{"compound": "La2Fe2Ca2Ga", "space_group": "C2/m", "method": "ML-r2SCAN meta-GGA", "average speed of sound [km/s]": 2.1}
{"compound": "ScO(NO3)", "space_group": "I4", "method": "ML-r2SCAN meta-GGA", "average speed of sound [km/s]": 3.3}
{"compound": "La2RhAu2", "space_group": "C2/m", "method": "ML-r2SCAN meta-GGA", "average speed of sound [km/s]": 1.5}
{"compound": "MoNi2Ir", "space_group": "Cmcm", "method": "ML-r2SCAN meta-GGA", "average speed of sound [km/s]": 3.2}
{"compound": "Ac4SiHgTe2", "space_group": "P2/m", "method": "ML-r²SCAN+rVV10", "average speed of sound [km/s]": 2.0}
{"compound": "PrNi5As3", "space_group": "Cmcm", "method": "ML-r2SCAN meta-GGA", "average speed of sound [km/s]": 3.0}
{"compound": "InWIr2", "space_group": "P4/mmm", "method": "ML-r2SCAN meta-GGA", "average speed of sound [km/s]": 2.9}
{"compound": "HfV15", "space_group": "Pm-3m", "method": "ML-r2SCAN meta-GGA", "average speed of sound [km/s]": 2.6}
{"compound": "Hf2Rh2Sn3", "space_group": "C2/m", "method": "ML-r2SCAN meta-GGA", "average speed of sound [km/s]": 2.5}
{"compound": "Ca3VCdAs3O12", "space_group": "Imma", "method": "ML-r²SCAN+U", "average speed of sound [km/s]": 4.0}
{"compound": "Re3Al8", "space_group": "C2/m", "method": "ML-r2SCAN meta-GGA", "average speed of sound [km/s]": 4.2}
{"compound": "Sc2Co3Li", "space_group": "R-3m", "method": "ML-r2SCAN meta-GGA", "average speed of sound [km/s]": 3.2}
{"compound": "Mn5In3Pb5Br27", "space_group": "P21/m", "method": "ML-r²SCAN+U+rVV10", "average speed of sound [km/s]": 1.5}
{"compound": "SrBi", "space_group": "P63/mmc", "method": "ML-r²SCAN+rVV10", "average speed of sound [km/s]": 1.9}
{"compound": "Ta9Ti6Fe2Ru3", "space_group": "C2", "method": "ML-r2SCAN meta-GGA", "average speed of sound [km/s]": 2.9}
{"compound": "Hg3ZrS2F6", "space_group": "P21/c", "method": "ML-r²SCAN+rVV10", "average speed of sound [km/s]": 1.7}
{"compound": "Ga15PN16", "space_group": "Im-3m", "method": "ML-r2SCAN meta-GGA", "average speed of sound [km/s]": 4.7}
{"compound": "Al2SiSe", "space_group": "I-42d", "method": "ML-r²SCAN+rVV10", "average speed of sound [km/s]": 3.8}
{"compound": "C16In8Cl2Cu2N4O2", "space_group": "P-1", "method": "ML-r²SCAN+rVV10", "average speed of sound [km/s]": 2.4}
{"compound": "Zr2Ni2GaSb", "space_group": "I-42d", "method": "ML-r2SCAN meta-GGA", "average speed of sound [km/s]": 3.6}
{"compound": "MgPdSn2", "space_group": "P4/mmm", "method": "ML-r2SCAN meta-GGA", "average speed of sound [km/s]": 1.5}
{"compound": "SrPrScTe4", "space_group": "P2/m", "method": "ML-r²SCAN+rVV10", "average speed of sound [km/s]": 2.3}
{"compound": "WTe2O5", "space_group": "P-1", "method": "ML-r²SCAN+U", "average speed of sound [km/s]": 2.2}
{"compound": "Ni5SnSi", "space_group": "P4/mmm", "method": "ML-r2SCAN meta-GGA", "average speed of sound [km/s]": 3.4}